Rough figures, taken from calculations and perturbed at random

La on Hf's site next to Si on Hf's site in monoclinic HfO2 (space group P21/c) was studied in approximate HSE06 (remark: the host may rearrange around La_Hf–Si_Hf(+2); the host may rearrange around La_Hf(+2)), where its complex binding energy for Fermi level at the host's own trapped hole's level (positive = bound) equals 0.65 eV.
Within approximate HSE06, a Si vacancy neighboring B substituting for Si in 4H-carborundum (remark: B_Si–v_Si can rearrange into a lower defect) is found to have a trap depth E_c − E_t (-/2-) of 1.5 eV.
Within approximate HSE06, C substituting for Al in sapphire (aluminium oxide) is found to have a trap level E_t − E_v (+/0) of 5.06 eV.
Within approximate HSE06, Si substituting for Al neighboring C substituting for N in wurtzite aluminium nitride (space group P6_3mc) is found to have a trap level E_t − E_v (2+/+) of 1.08 eV.
Within approximate HSE06, the F interstitial neighboring Sn substituting for Si in alpha-quartz silicon dioxide (space group P3_221) (remark: Sn_Si–F_i can rearrange into a lower defect; F_i can rearrange into a lower defect) is found to have a complex binding energy for Sn_Si[0] + F_i[-] ⇌ (Sn_Si-F_i)[-] (positive = bound) of 0.84 eV.
N interstitial migration in wurtzite beryllia (q=-3) was studied in approximate r2SCAN, where its ΔE_m for 3D migration equals 3.1 eV.
Y substituting for Hf neighboring Ga substituting for Hf in HfZrO4 (hafnium zirconate) (space group Pc) (atomically ordered alloy) was studied in approximate HSE06, where its complex binding energy for Ga_Hf[0] + Y_Hf[-] ⇌ (Ga_Hf-Y_Hf)[-] (positive = bound) equals 0.14 eV.
Within approximate HSE06, an O vacancy neighboring Sr substituting for La in A-type lanthanum(III) oxide is found to have a trap level E_t − E_v (0/-) of 3.93 eV.
The Co interstitial neighboring a substitutional Zn atom in c-elemental silicon was studied in approximate HSE06, where its trap level E_t − E_v (0/-) equals 0.78 eV.
Within approximate HSE06, N substituting for O neighboring Al substituting for Ge in tetragonal germanium oxide (remark: Al_Ge–N_O(+4) may not be converged; Al_Ge–N_O(+3) has rearranged away from the named sites) is found to have a trap level E_t − E_v (4+/3+) of 1.23 eV.
O substituting for N neighboring C substituting for N in h-boron nitride (space group P6_3/mmc) was studied in approximate HSE06, where its complex binding energy for C_N[-] + O_N[+] ⇌ (C_N-O_N)[0] (positive = bound) equals 1.34 eV.
Ni interstitial migration in cuprite dicopper oxide (q=0) was studied in approximate r2SCAN (remark: At the highest saddle the closed shell isn't the lowest electronic state), where its ΔE_m for 3D migration equals 0.79 eV.
Within approximate r2SCAN, Sb interstitial migration in orthorhombic disilicon dinitride oxide (q=+1) is found to have a migration energy (E_m) parallel to [0 0 1] of 0.63 eV.
Within approximate HSE06, the H interstitial neighboring the F interstitial in wurtzite gallium(III) nitride (space group P6_3mc) (remark: F_i–H_i(+2) can rearrange into a lower defect; F_i–H_i can rearrange into a lower defect) is found to have a trap depth E_c − E_t (2+/+) of 3.26 eV.
Within approximate HSE06, As interstitial migration in tetragonal strontium titanium oxide (q=+5) is found to have a ΔE_m for 3D migration of 2.04 eV.
Within approximate HSE06, N substituting for Se neighboring N substituting for Se in 2H-tungsten(IV) selenide (remark: N_Se–N_Se(-2) has its parts in two layers) is found to have a complex binding energy for N_Se[-] + N_Se[-] ⇌ (N_Se-N_Se)[2-] (positive = bound) of -0.39 eV.
H interstitial migration in fcc elemental silver was studied in approximate r2SCAN, where its ΔE_m for 3D migration equals 0.13 eV.
C on P's site next to Zn on In's site in zinc-blende InP (space group F-43m) was studied in approximate HSE06, where its complex binding energy for neutral defects (positive = bound) equals 0.21 eV.
Within approximate HSE06, B on Ga's site next to B on Ga's site in zinc-blende GaAs (space group F-43m) is found to have a complex binding energy for B_Ga[0] + B_Ga[0] ⇌ (B_Ga-B_Ga)[0] (positive = bound) of -0.3 eV.
Sn substituting for Ga neighboring Be substituting for Ga in beta-gallia (space group C2/m) was studied in approximate HSE06, where its complex binding energy for neutral defects (positive = bound) equals 3.13 eV.
A substitutional O atom neighboring a substitutional Ge atom in C (carbon) (space group Fd-3m) was studied in approximate HSE06, where its complex binding energy for neutral defects (positive = bound) equals 1.73 eV.
Ag interstitial migration in fluorite-type calcium difluoride (q=0, unpaired electrons: 1) was studied in approximate r2SCAN, where its ΔE_m for 3D migration equals 1.33 eV.
Si substituting for Y neighboring Si substituting for Y in cubic yttrium(III) oxide (space group Ia-3) was studied in approximate HSE06 (remark: the host may rearrange around Si_Y–Si_Y(0)), where its complex binding energy for neutral defects (positive = bound) equals 1.68 eV.
Within approximate r2SCAN, Co-vacancy-assisted migration of Co-site Zr in fluorite-type cobalt disilicide is found to have a ΔE_m for 3D migration of 2.52 eV.